Surrogate-model predictions (not first-principles results)

ML-r2SCAN predicts that a neutral Ir vacancy defect (Vac_Ir) in IrAs₄ [P3₁21] (Ir-rich conditions) has a defect formation enthalpy ΔHf of 3.01 eV. ML-r2SCAN+rVV10 gives the (133) surface of Na2SeS [Fmmm] a γ_surf of 0.37 J/m2. an ML model of a dielectric-dependent hybrid + spin-orbit coupling predicts that the KTaO₃/NaSbO₃ heterojunction on a (001) KTaO₃ substrate (remark: this method failed a lab check) has a ΔEc (second layer relative to the first layer) of -1.36 eV. ML-r2SCAN+rVV10 with HSE06 band edges gives Sb(0001) on SrHfO3(001) (orthorhombic perovskite structure) a φBn of 2.58 eV. ML-r2SCAN+U gives Fr₂CrF₅ [P4/mmm] a CBM effective mass of 2.62 m₀. ML-r2SCAN gives crystalline Sc₃RhN₄/HfO₂, with 7 O/nm² at the interface (remark: a learned potential made the glass; this method failed a lab check) an effective work function of 4.28 eV. ML-r2SCAN gives TlMnCrS₄ [Imma] a ΔHf of -0.79 eV atom⁻¹. ML-r2SCAN predicts that K3Ga3O4(OH)4·2H2O [Cmc21] has a compression modulus of 35.3 GPa. ML-HSE06 gives SrMoC₂ [P6₃/mmc] (remark: without LO-TO splitting) a maximum zone-center phonon frequency (no LO-TO splitting) of 949 cm^-1. ML-r2SCAN+rVV10 gives Y₄Bi₂PTe [F222] a compression modulus of 67 GPa. ML-r2SCAN with HSE06 band edges gives an Al substitutional on Mg (Al_Mg) in MgCdSi₂P₄ [I4̄] (remark: further charges may be stable) a charge-state transition level (+1/0) referenced to the VBM of 2.10 eV. ML-r2SCAN gives the (101̄) facet of ScZr₅N₆ [C2/m] a γ_surf of 1.58 J/m2.